Compound	Space group	Functional	Δn at 589 nm
FrAs4O6Cl	Pm	ML-r²SCAN+rVV10 shifted to the HSE06 gap	0.14
GeCaTe2	I41/amd	ML-r²SCAN shifted to the HSE06 gap + spin-orbit coupling	1.0
InPoCl	Pccm	ML-r²SCAN+rVV10 shifted to the HSE06 gap	0.8
C4H8CuI4Se8	C2/c	ML-r²SCAN+rVV10 shifted to the HSE06 gap	0.8
Rb2NaTlBr4	P2/m	ML-r²SCAN+rVV10 shifted to the HSE06 gap	0.025
Sn12H21CuAs2Hf	P-1	ML-r²SCAN+rVV10 shifted to the HSE06 gap	0.4
Ca3ZrO6	P21212	ML-r²SCAN shifted to the HSE06 gap	0.07
InTiTaO6	P-31c	ML-r²SCAN shifted to the HSE06 gap	0.16
CsInCu2Cl8	C2/m	ML-r²SCAN+U shifted to the HSE06 gap	0.19
Bi2AuF12	P-1	ML-r²SCAN+rVV10 shifted to the HSE06 gap	0.22
C7H5IO5Sr	P-1	ML-r²SCAN+rVV10 shifted to the HSE06 gap	0.3
SnMoO4	P2/c	ML-r²SCAN+U	0.4
Zr11PO24	P1	ML-r²SCAN+U shifted to the HSE06 gap	0.09
Na2CaHfF8	I-4	ML-r²SCAN shifted to the HSE06 gap	0.007
C8H6Eu2O6S3	P21/m	ML-r²SCAN+rVV10 shifted to the HSE06 gap	0.8
Cs4RbNaAs2	P-6m2	ML-r²SCAN+rVV10 shifted to the HSE06 gap	0.3
NiAlF5	C2/c	ML-r²SCAN shifted to the HSE06 gap	0.017
HgCaMo2O8	I-4m2	ML-r²SCAN shifted to the HSE06 gap	0.15
SrMn2O4	P21/m	ML-r²SCAN+U shifted to the HSE06 gap	0.3
Cs3Li2FeMo4O16	I-42d	ML-r²SCAN shifted to the HSE06 gap	0.006
Nb3VO10	Cm	ML-r²SCAN shifted to the HSE06 gap	0.10
C12H8CsN3O5	P-1	ML-r²SCAN+rVV10 shifted to the HSE06 gap	0.5
CaMnCr2O8	P-3m1	ML-r²SCAN+U shifted to the HSE06 gap	0.10
C5H6F2GaO6	P-1	ML-r²SCAN+U+rVV10 shifted to the HSE06 gap	0.14
Ag3SCl	R3	ML-r²SCAN shifted to the HSE06 gap	0.05
Y2Ag3BiS6	C2/m	ML-r²SCAN shifted to the HSE06 gap + spin-orbit coupling	0.4
LaP3O9	Cc	ML-r²SCAN shifted to the HSE06 gap	0.017
YbTiO3	P21/c	ML-r²SCAN+U shifted to the HSE06 gap	0.6
BaYAgS3	C2/m	ML-r²SCAN+rVV10 shifted to the HSE06 gap	0.07
NbCdGe3H5O6	P63/mmc	ML-r²SCAN+rVV10 shifted to the HSE06 gap	0.09
AgScAs2O7	P21/c	ML-r²SCAN shifted to the HSE06 gap	0.03
BaAuSiTe3	P-62c	ML-r²SCAN+rVV10 shifted to the HSE06 gap	0.6